Throughout this document, values are a machine-learned model's estimates of what the named functional would produce, not calculations or measurements. Some random noise has been added.

The estimated HSE06 functional places the binding energy (drop in energy from two distant neutral defects to one neutral pair) for a single F atom replacing Se adjacent to a vacancy left by a missing Zn atom in ZnSe at 3.3 eV.
For the dopant segregation energy of an interstitial Ta atom at the interface between Ti2Pd and Si(110) (remark: an idealized interface), estimated r2SCAN yields about -3.0 eV.
According to estimated r2SCAN, the segregation energy for the H interstitial at the interface between amorphous Al0.6Nd0.4O1.5 and Si(001) (remark: an idealized interface; a learned potential made the glass) equals about -0.97 eV.
The estimated r2SCAN number for the interface segregation energy of substitutional Al on the Ge site at the boundary between Ge(001) and a film of Tl (remark: an idealized interface) is -0.7 eV.
The estimated HSE06 value of the neutral-pair binding energy for a defect pair in Si with N on a host lattice site next to an extra Pt atom between lattice sites is about 1.41 eV.
This section concerns the 1NN complex of the P-on-O substitution with Cu at a site normally held by Si in α-quartz SiO2, whose neutral complex binding energy in estimated HSE06 is about 5.08 eV.
Next is a layer of Ru(0001) on a substrate of B-ended ZrB2(0001) (aluminium diboride structure) with 0.15 ML of B sandwiched between them (remark: not checked against measurements), where estimated r2SCAN puts the interfacial work of separation (both surfaces relaxed, impurity retained by the one that binds it more strongly) at 3.60 J/m2.
In the estimated r2SCAN description of Ga at a site normally held by Si at the interface that Si(110) forms with Mg (hcp) (remark: an idealized interface), the interface segregation energy (referenced to the dopant inside the semiconductor, negative if the best interface site attracts it) is -1.17 eV.
For the HfGe (FeB type)/Si(110) interface with interstitial Ta (remark: an idealized interface), estimated r2SCAN gives the segregation energy per dopant atom as -2.95 eV.
For an overlayer of Ga(010) on NiSi2(110) (fluorite structure) with S at 1.12 monolayer coverage at the buried interface (remark: not checked against measurements), estimated r2SCAN gives the relaxed film-substrate work of separation as 0.7 J/m2.
Estimated HSE06 | Cl at an interstitial site in the first coordination shell of Te occupying one O site in GeO2 (P3121) | neutral complex binding energy | 0.8 eV
With the estimated r2SCAN functional, the film-substrate work of separation (including relaxation, with the impurity remaining on the surface where it is more stable) for the In(101)/Al-ended aluminium diboride-type AlB2(0001) interface with 2.9 F atoms per square nanometre (remark: not checked against measurements) works out to 0.4 J/m2.
The estimated HSE06 number for the attachment energy (one extra neutral interstitial joining a neutral cluster, positive if bound) of a vacancy with four Sn on neighbouring lattice sites in Si after capturing an extra Mn atom between lattice sites is 1.98 eV.
The estimated r2SCAN+rVV10 result for the separation energy per unit area (after relaxation, impurity kept on the side that minimizes the energy) of Sn(100) on VC(001) (rock salt structure) with Cl at an areal density of 3.9 nm^-2 where the two meet (remark: this method has passed no lab check, and failed one on pairs that react) is 0.7 J/m².
At the estimated HSE06 level, the binding energy (neutral pair relative to its separate neutral parts, positive if bound) for interstitial Cl with an interstitial O atom as its nearest neighbour in zinc-blende CdTe is about 0.9 eV.
Property: relaxed work of separation (impurity left on the energetically preferred surface); system: the interface between W(110) and TaN-ended Ta2N(10-11) (ε-Fe2N structure) containing 3.5e14 O atoms per square centimetre (remark: this method has passed no lab check, and failed one on pairs that react); estimated r2SCAN+rVV10 value: about 3.0 J/m2.
Estimated r2SCAN+rVV10 predicts the work of separation (relaxed separated slabs minus the joined interface, per unit area, with the impurity on its preferred side) for the interface between Ag(111) and VSi2(11-21) (C40 structure) containing H at a coverage of 0.57 ML (remark: this method has passed no lab check, and failed one on pairs that react) to be 1.7 J/m².
Entry for zinc-blende GaAs with the Fe-on-Ga substitution sitting right next to the Sb_As substitutional defect: estimated HSE06 complex binding energy (sum of the two neutral formation energies minus that of the neutral pair) = 0.17 eV.
